Approximate values from a learned model for materials that may not exist (not calculations)

In$_{0.625}$Al$_{0.1875}$Ga$_{0.1875}$As/AlAs$_{0.5}$P$_{0.1875}$Sb$_{0.3125}$ on GaAs(001) was studied in ML-HSE06+SOC (remark: this method failed a lab check), where its valence band offset (In$_{0.625}$Al$_{0.1875}$Ga$_{0.1875}$As relative to AlAs$_{0.5}$P$_{0.1875}$Sb$_{0.3125}$) equals 0.12 eV.

Within ML-HSE06+SOC, Mg$_{0.1875}$Zn$_{0.8125}$Se/Mg$_{0.5}$Zn$_{0.5}$Te on InP(001) (remark: this method failed a lab check) is found to have a valence band offset (Zn$_{0.8125}$Mg$_{0.1875}$Se relative to Zn$_{0.5}$Mg$_{0.5}$Te) of -0.82 eV.

Within ML-HSE06+SOC, In0.8125Al0.1875As/In0.6875Al0.3125As0.875P0.125 on InP(110) (remark: this method failed a lab check) is found to have a valence band offset (In$_{0.8125}$Al$_{0.1875}$As relative to In$_{0.6875}$Al$_{0.3125}$As$_{0.875}$P$_{0.125}$) of 0.18 eV.

Within ML-HSE06+SOC, In0.875Ga0.125P/AlAs0.625Sb0.375 on InP(110) (remark: this method failed a lab check) is found to have a valence band offset (In$_{0.875}$Ga$_{0.125}$P relative to AlAs$_{0.625}$Sb$_{0.375}$) of -0.36 eV.

Ga$_{0.125}$In$_{0.875}$As/Zn$_{0.0625}$Cd$_{0.25}$Mg$_{0.6875}$Se on GaSb(001) was studied in ML-HSE06+SOC (remark: this method failed a lab check), where its valence band offset (In$_{0.875}$Ga$_{0.125}$As relative to Zn$_{0.0625}$Cd$_{0.25}$Mg$_{0.6875}$Se) equals 1.33 eV.

Ge/Al0.375Ga0.625Sb on GaAs(001) was studied in ML-HSE06+SOC (remark: this method failed a lab check), where its valence band offset (Ge relative to Al$_{0.375}$Ga$_{0.625}$Sb) equals -0.35 eV.

In$_{0.6875}$Al$_{0.3125}$As$_{0.25}$P$_{0.75}$/Al$_{0.1875}$In$_{0.8125}$As on GaSb(001) was studied in ML-HSE06+SOC (remark: this method failed a lab check), where its valence band offset (In$_{0.6875}$Al$_{0.3125}$As$_{0.25}$P$_{0.75}$ relative to In$_{0.8125}$Al$_{0.1875}$As) equals -0.15 eV.

Within ML-HSE06+SOC, AlSb$_{0.375}$As$_{0.625}$/Zn$_{0.75}$Mg$_{0.25}$S$_{0.25}$Se$_{0.75}$ on InP(110) (remark: this method failed a lab check) is found to have a valence band offset (AlAs$_{0.625}$Sb$_{0.375}$ relative to Zn$_{0.75}$Mg$_{0.25}$S$_{0.25}$Se$_{0.75}$) of 1.22 eV.

Within ML-HSE06+SOC, Zn0.5625Cd0.4375Se/Zn0.5Mg0.5Se on InP(001) (remark: this method failed a lab check) is found to have a valence band offset (Zn$_{0.5625}$Cd$_{0.4375}$Se relative to Zn$_{0.5}$Mg$_{0.5}$Se) of 0.37 eV.

In0.625Ga0.375As0.9375P0.0625/InP on InP(110) was studied in ML-HSE06+SOC (remark: this method failed a lab check), where its valence band offset (In$_{0.625}$Ga$_{0.375}$As$_{0.9375}$P$_{0.0625}$ relative to InP) equals 0.46 eV.

Within ML-HSE06+SOC, AlAs$_{0.625}$P$_{0.1875}$Sb$_{0.1875}$/silicon on Ge(001) (remark: this method failed a lab check) is found to have a valence band offset (AlAs$_{0.625}$P$_{0.1875}$Sb$_{0.1875}$ relative to Si) of -0.20 eV.

Within ML-HSE06+SOC, Ga$_{0.4375}$In$_{0.5625}$Sb/In$_{0.8125}$Al$_{0.1875}$As$_{0.6875}$Sb$_{0.3125}$ on GaSb(001) (remark: this method failed a lab check) is found to have a valence band offset (In$_{0.5625}$Ga$_{0.4375}$Sb relative to In$_{0.8125}$Al$_{0.1875}$As$_{0.6875}$Sb$_{0.3125}$) of 0.57 eV.